# Learned estimates of DFT results for materials that may not exist

At the ML-r2SCAN meta-GGA level, monoclinic C4Hf4NTi (C2/m) shows an Im ε_inter at ħω = 0.75 eV of 10.7.
According to ML-r2SCAN meta-GGA, monoclinic AuPt8Zn2 (C2/m) has an Im ε_inter at ħω = 0.75 eV of 86.
At the ML-r2SCAN meta-GGA level, tetragonal As3PtRh4Sr2 (P-4m2) shows an Im ε_inter at ħω = 0.75 eV of 42.5.
At the ML-r2SCAN meta-GGA level, orthorhombic CuNiSn6 (Pmmm) shows an Im ε_inter at ħω = 0.75 eV of 88.
At the ML-r2SCAN meta-GGA level, Ba2RuRhGe6 (Immm) shows an Im ε_inter at ħω = 0.75 eV of 29.8.
According to ML-r2SCAN meta-GGA, monoclinic Ga2Mg8Pt (C2/m) has an Im ε_inter at ħω = 0.75 eV of 42.7.
At the ML-r2SCAN meta-GGA level, SrMg4ZrIn2Au (Imm2) shows an Im ε_inter at ħω = 0.75 eV of 39.1.
According to ML-r2SCAN meta-GGA, hexagonal Bi3Mo5N (P63/mcm) has an Im ε_inter at ħω = 0.75 eV of 48.7.
According to ML-r2SCAN meta-GGA, tetragonal Ga2GeLa (P4/mmm) has an Im ε_inter at ħω = 0.75 eV of 54.
At the ML-r2SCAN meta-GGA level, orthorhombic BeIrPd (Cmcm) shows an Im ε_inter at ħω = 0.75 eV of 58.
According to ML-r2SCAN meta-GGA, orthorhombic Pd3SnV2 (Cmmm) has an Im ε_inter at ħω = 0.75 eV of 47.6.
At the ML-r2SCAN meta-GGA level, tetragonal CoNi6Zn (P4/mmm) shows an Im ε_inter at ħω = 0.75 eV of 57.
At the ML-r2SCAN meta-GGA level, RhS2 (P42/mnm) shows an Im ε_inter at ħω = 0.75 eV of 19.3.
At the ML-r2SCAN meta-GGA level, MgCo5B2 (Immm) shows an Im ε_inter at ħω = 0.75 eV of 56.
According to ML-r2SCAN meta-GGA, La11Al4Sn9Ir6Os3 (P-62m) has an Im ε_inter at ħω = 0.75 eV of 29.7.
According to ML-r2SCAN meta-GGA, tetragonal AlGa2Ta5 (I4/mcm) has an Im ε_inter at ħω = 0.75 eV of 42.8.
At the ML-r2SCAN meta-GGA level, orthorhombic Al3Pt2Sc (Pmc21) shows an Im ε_inter at ħω = 0.75 eV of 45.2.
At the ML-r2SCAN meta-GGA level, tetragonal Hf4LuMo3Nb12Zn11 (I-4m2) shows an Im ε_inter at ħω = 0.75 eV of 62.
At the ML-r2SCAN meta-GGA level, cubic GaMoNi4SiTi (Fm-3m) shows an Im ε_inter at ħω = 0.75 eV of 36.1.
According to ML-r2SCAN meta-GGA, La10Al2Co17Sn2 (R3m) has an Im ε_inter at ħω = 0.75 eV of 45.9.
At the ML-r2SCAN meta-GGA level, tetragonal Fe3HfIn2 (P4/mmm) shows an Im ε_inter at ħω = 0.75 eV of 44.0.
According to ML-r2SCAN+rVV10, rhombohedral As3Cd4K (R-3m) has an Im ε_inter at ħω = 0.75 eV of 2.73.
At the ML-r2SCAN meta-GGA level, tetragonal As2Ir5MgY2 (P4/mbm) shows an Im ε_inter at ħω = 0.75 eV of 39.2.
At the ML-r2SCAN meta-GGA level, hexagonal GaNi2Zr (P63/mmc) shows an Im ε_inter at ħω = 0.75 eV of 27.8.